Rough figures, taken from calculations and perturbed at random

| Compound | Symmetry | Case | Functional | Remark | Result |
|---|---|---|---|---|---|
| TiO2 | I41/amd | Ni migration by the interstitial mechanism, anatase, charge +2, unpaired electrons: 2 | approximate HSE06 hybrid DFT | - | migration energy (Em) for three-dimensional transport 0.67 eV |
| β-Ga2O3 | C2/m | Fe on Ga's site next to Li on Ga's site | approximate HSE06 hybrid DFT | - | E_bind (energy cost of separating the pair) for (Fe_Ga-Li_Ga)²⁺ from Fe_Ga⁺ + Li_Ga⁺ 0.49 eV |
| zinc-blende AsGa | No. 216 | migration of the vanadium interstitial, +2 charge state, unpaired electrons: 3 | approximate r2SCAN meta-GGA | - | migration energy (Em) for three-dimensional transport 1.47 eV |
| Si2N2O | Cmc21 | vacancy of Si next to interstitial H | approximate HSE06 hybrid DFT | v_Si–H_i(-3) may not be converged; the host may rearrange around v_Si(-2); v_Si can rearrange into a lower defect | E_bind (energy cost of separating the pair) for (Va_Si-H_i)³⁻ from Va_Si²⁻ + H_i⁻ 4.94 eV |
| 4H-CSi | - | O substituting for C adjacent to S substituting for C | approximate HSE06 hybrid DFT | - | transition level ε(+/0) measured from the VBM 2.54 eV |
| hexagonal GaN | - | B substituting for Ga adjacent to Zn substituting for Ga | approximate HSE06 hybrid DFT | - | E_bind (energy cost of separating the pair) for (B_Ga-Zn_Ga)⁻ from B_Ga⁰ + Zn_Ga⁻ 0.5 eV |
| α-Al2O3 | No. 167 | Cl substituting for O | approximate HSE06 hybrid DFT | the host may rearrange around Cl_O(-1) | transition level ε(+/-) measured from the VBM 7.56 eV |
| diamond cubic Si | - | lattice vacancy adjacent to a lattice vacancy | approximate HSE06 hybrid DFT | - | E_bind (energy cost of separating the pair) for (Va_Si-Va_Si)⁺ from Va_Si⁰ + Va_Si⁺ 2.49 eV |
| HfZrO4 | Pc | La on Zr's site next to Mg on Hf's site, an ordered alloy | approximate HSE06 hybrid DFT | the host may rearrange around La_Zr–Mg_Hf(0); the host may rearrange around La_Zr–Mg_Hf(-1) | acceptor ionization energy (0/-) 1.43 eV |
| wurtzite AlN | P63mc | Ga on Al's site next to Si on Al's site | approximate HSE06 hybrid DFT | - | E_bind (energy cost of separating the pair) for (Ga_Al-Si_Al)⁺ from Ga_Al⁰ + Si_Al⁺ -0.26 eV |
| ferroelectric orthorhombic HfO2 | - | Mg substituting for Hf adjacent to Ti substituting for Hf | approximate HSE06 hybrid DFT | Mg_Hf–Ti_Hf(-4) may not be converged | transition level ε(3-/4-) measured from the VBM 5.32 eV |
| zircon-type O4SiZr | - | Al substituting for Si adjacent to N substituting for O | approximate HSE06 hybrid DFT | the host may rearrange around Al_Si–N_O(+2) | transition level ε(2+/-) measured down from the CBM 4.17 eV |